A fitted model's guesses for materials that may not exist.

Within ML-r2SCAN, a film of ScIr$_2$ on InAlAs$_2$(110) is found to have an energy per unit interface area of 0.44 J/m^2.

a film of AuCu on In$_2$AsP(001) was studied in ML-r2SCAN, where its energy per unit interface area equals 0.64 J/m^2.